Q: What does ML-HSE give for amorphous Si61Gd26Y13 oxide (remark: a learned potential made the glass)?
A: The predicted gap with tail states is 5.8 eV.

Task: estimate the ML-HSE result for Si27.8Mg3.9Y3.5O64.8 glass (remark: a learned potential made the glass).
Answer: predicted gap with tail states 5.8 eV